{"formula": "Be3AsICl2", "sg": "#2", "xc": "ML-r2SCAN+rVV10", "hole mass [m_e]": 0.75}
{"formula": "Ag (001) in contact with CaTiO3 (001)", "xc": "ML-r2SCAN+rVV10 with HSE06 band edges", "electron barrier [eV]": 0.31}
{"formula": "C10H13ClF2O4", "sg": "#4", "xc": "ML-r2SCAN+rVV10", "mean electron effective mass [m_e]": 8.1}
{"formula": "Ge3Se3S", "sg": "#11", "xc": "ML-r2SCAN+rVV10", "shear modulus [GPa]": 17.6}
{"formula": "LaS (100) covered by Nb (110)", "xc": "ML-r2SCAN+rVV10", "remark": "this method failed a lab check", "work of separation [J/m²]": 1.86}
{"formula": "W3Be–amorphous ZrO2 interface", "xc": "ML-DFT-r2SCAN", "remark": "a learned potential made the glass", "unrelaxed work of separation [J/m²]": 3.18}
{"formula": "simmonsite Na2LiAlF6", "xc": "ML-DFT-r2SCAN", "mean electron effective mass [m_e]": 0.60}
{"formula": "Hf8SiAg2B2As", "sg": "#143", "xc": "ML-DFT-r2SCAN", "plasma energy in r2SCAN [eV]": 2.31}
{"formula": "largely disordered AgAl–amorphous ZrO2 interface", "xc": "ML-DFT-r2SCAN", "remark": "a learned potential made the glass", "unrelaxed work of separation [J/m²]": 2.09}
{"formula": "LiMgLaTe3(011)", "sg": "#63", "xc": "ML-DFT-r2SCAN", "ionization energy [eV]": 5.37}
{"formula": "W", "sg": "Im-3m", "case": "dilute In solute", "xc": "ML-DFT-r2SCAN", "heat of solution from its element [eV]": 1.98}
{"formula": "Au6GeZr", "sg": "#225", "xc": "ML-DFT (LDA)", "bulk modulus [GPa]": 166}